Predictions of a model fitted to DFT for materials that may not exist (not first-principles results)

Mg2HfGa3N6 (space group C2/m) was studied in ML-PBEsol, where its formation enthalpy equals -0.7 eV/atom.